crystal	method	grain boundary segregation free energy [eV]
copper containing dissolved rhodium at 900 kelvin	ML-r2SCAN	-0.13
nickel containing dissolved cadmium at 700 kelvin	ML-r2SCAN	-0.72
silver containing dissolved lead at 400 kelvin	ML-r2SCAN	-0.34
platinum containing dissolved zirconium at 800 kelvin	ML-r2SCAN	-0.15